Surrogate-model predictions

{"compound": "4H-SiC", "system": "Sn_C–Al_Si complex", "method": "ML-estimated HSE", "remark": "shallow levels aren't counted", "(+1/0) charge transition level above the VBM [eV]": 0.9}
{"compound": "m-HfO2", "system": "W_Hf–C_O complex", "method": "surrogate HSE", "remark": "shallow levels aren't counted", "(+6/+4) charge transition level above the VBM [eV]": 2.02}